# Surrogate-model predictions for real and hypothetical materials

LaHI2 in R3m was studied in ML-r²SCAN+rVV10 and HSE06, where its static relative permittivity equals 8.6. Within ML-r²SCAN, RaMg2(PO4)2 in P21/c is found to have a static relative permittivity of 6.7. Within ML-r²SCAN and HSE06, PdAuF5 in P-1 is found to have a static relative permittivity of 5.22. FeAuO2 in P42/mcm was studied in ML-r²SCAN+U and HSE06, where its static relative permittivity equals 12.1. RbTlS4 in P1 was studied in ML-r²SCAN and r²SCAN+rVV10, where its static relative permittivity equals 10.3. Within ML-r²SCAN, SrGa2TiN4 in P3121 is found to have a static relative permittivity of 14.5. GaVMoO7 in Pnma was studied in ML-r²SCAN, where its static relative permittivity equals 10.9. K2InCl5·H2O in Pnma was studied in ML-HSE, where its static relative permittivity equals 6.6. CdErGaO4 in I4mm was studied in ML-r²SCAN, where its static relative permittivity equals 25.9. Within ML-r²SCAN+U+rVV10, with HSE06's ε∞, Sc3AlMo2O12 in P42/mnm is found to have a static relative permittivity of 41.9. Zn2(SeO4)(MoO3) in P21 was studied in ML-r²SCAN, where its static relative permittivity equals 8.4. Within ML-r²SCANh, Br2BAs3O12 in P63/m is found to have a static relative permittivity of 7.2. LiBiSe4O10 in Pnc2 was studied in ML-r²SCAN+U and HSE06, where its static relative permittivity equals 15.9. Ca5Ta4O15 in Cm was studied in ML-HSE, where its static relative permittivity equals 43.5. lithium tellurate (Li2TeO4) in C2 was studied in ML-r²SCANh, where its static relative permittivity equals 8.8. Mg2HgZnSe4 in I-42m was studied in ML-r²SCAN, where its static relative permittivity equals 10.1. NaAlW2O8 in C2/c was studied in ML-r²SCAN, where its static relative permittivity equals 7.0. ZnMo2O7 in P21/c was studied in ML-HSE, where its static relative permittivity equals 6.8. KBaVS4 in Pnma was studied in ML-r²SCAN+rVV10, where its static relative permittivity equals 11.3. Within ML-r²SCAN, FrHIF7 in P-1 is found to have a static relative permittivity of 6.25. Within ML-r²SCAN and HSE06, Si4B4O7N4H2 in P-1 is found to have a static relative permittivity of 3.88. Sr2RuH6 in Fm-3m was studied in ML-r²SCAN, where its static relative permittivity equals 9.4. K2Mg3Te4 in P1 was studied in ML-r²SCAN+rVV10, where its static relative permittivity equals 8.9. Within ML-r²SCAN+U, with HSE06's ε∞, MgNiP4O12 in C2/c is found to have a static relative permittivity of 5.34. Within ML-r²SCAN, Zn(OH)2·H2O in Cc is found to have a static relative permittivity of 4.95. Within ML-HSE, Y2ScGaO6 in P21/c is found to have a static relative permittivity of 21.1. Within ML-r²SCAN+rVV10 and HSE06, Cs2(OH)Br in P21/m is found to have a static relative permittivity of 6.52. Ba3SrB4O10 in P-1 was studied in ML-r²SCANh, where its static relative permittivity equals 9.0. MgZnMoF10 in P3m1 was studied in ML-r²SCAN and r²SCAN+rVV10, where its static relative permittivity equals 5.67. Ca3Nd6Zr5W4N20 in P1 was studied in ML-r²SCANh, where its static relative permittivity equals 31.0. Na3Fe10Cu3P6O32 in Ibam was studied in ML-r²SCAN+U and HSE06, where its static relative permittivity equals 12.6. ZnGeO2 in Pc was studied in ML-r²SCAN, where its static relative permittivity equals 9.3.